Estimated by a model fitted to DFT

ferroelectric orthorhombic HfO2, complex of S on the O sublattice and Mg substituting for Hf at nearest-neighbour separation | ML-predicted HSE06 | stabilization energy of the pair in Mg_Hf(-2) + S_O(0) → Mg_Hf–S_O(-2): 0.57 eV
4H-SiC in P63mc, Cr at an interstitial site adjacent to Sc on the Si sublattice | ML-estimated HSE06 | neutral binding energy: 3.08 eV
α-GaN, La in place of one Ga atom next to an extra, interstitial Be atom | ML-HSE06 | neutral binding energy: 0.44 eV
α-quartz SiO2 in P3221, Se on O's site next to interstitial Cu | surrogate HSE06 | binding energy (positive if they attract) (Fermi level at the conduction band's bottom): 0.83 eV
zinc-blende GaAs, Al on Ga's site next to Ti on Ga's site | estimated HSE06 | binding energy (positive if they attract) (Fermi level at mid-gap): -0.01 eV
β-Ga2O3, Mg_Ga substitution beside copper in place of one gallium atom | ML-HSE06 | binding energy (positive if they attract) (Cu_Ga(-2) + Mg_Ga(-1) → Cu_Ga–Mg_Ga(-3)): -0.74 eV
α-Al2O3 in R-3c, first-neighbour pair formed by La occupying one Al site and the Sn-on-Al substitution | estimated HSE06 | fixed-charge binding energy (q = -2): 0.39 eV
monoclinic ZrO2, P_O-Zn_Zr complex | ML-predicted HSE06 | complex binding energy for total charge +3: 4.15 eV
silicon, magnesium in place of one silicon atom next to palladium on the silicon site | ML-estimated HSE06 | complex binding energy, Mg_Si(-1) + Pd_Si(0) → Mg_Si–Pd_Si(-1): 1.65 eV
Hf0.5Zr0.5O2 in hafnia's polar orthorhombic form, with Hf and Zr in alternate (001) planes, La in place of one Zr atom paired with an extra, interstitial N atom | estimated HSE06 | energy lowering upon pairing, La_Zr(-1) + N_i(+2) → La_Zr–N_i(+1): 0.61 eV
InGaZnO4 in P2/m, Ge_In substitution paired with a H atom at an interstitial site, an ordered alloy | surrogate HSE06 | neutral complex dissociation energy: -0.18 eV
cubic carbon in Fd-3m, #227, substitutional bromine next to a vanadium interstitial defect | estimated hybrid DFT (HSE06) | E_bind (Br_C^- + vanadium_i^0 → (Br_C-vanadium_i)^-, energy released on pairing): 3.46 eV
hafnon, HfSiO4, arsenic on the silicon site paired with tungsten substituting for hafnium | ML-estimated HSE06 | binding energy (Fermi level at mid-gap): 0.18 eV
bixbyite In2O3, 1NN complex of the B-on-In substitution with a single Zn atom replacing In | estimated HSE06 | binding energy (attraction positive) for B_In(0) + Zn_In(-1) → B_In–Zn_In(-1): 0.12 eV
bixbyite Y2O3, N on O's site next to interstitial Li | estimated HSE06 | binding energy (attraction positive) for N_O(0) + Li_i(+1) → N_O–Li_i(+1): 0.12 eV